ML-r²SCAN gives monoclinic SnMoO5 (C2/c, #15) a band strength A of the most intense IR absorption of 1898 km/mol.

ML-r2SCAN and HSE06 predicts that K2ReF6 (P-3m1) has a band strength A of the most intense IR absorption of 901 km/mol.

ML-r2SCAN+U and HSE06 predicts that cubic YCrF6 (Fm-3m, #225) has a band strength A of the most intense IR absorption of 2399 km/mol.

ML-r²SCAN predicts that triclinic Ga3AlTe6 (P-1, #2) has a band strength A of the most intense IR absorption of 388 km/mol.